ML estimates for possibly hypothetical materials.

Formula	Symmetry	System	Method	κL (isotopically pure) [W/(m·K)]
Ba3PbMn3O10	Cmc2_1	calculated at 300 K	ML-r²SCAN	2.11
Ag2MgSiSe4	I-42m	calculated at 300 K	ML-r2SCAN+rVV10	0.66
Ba3Mn2Yb4O14Te2	C2/m	at 300 K	ML-r2SCAN+U	2.10
ZnPbO3	R3c	at 300 K	ML-r²SCAN	5.1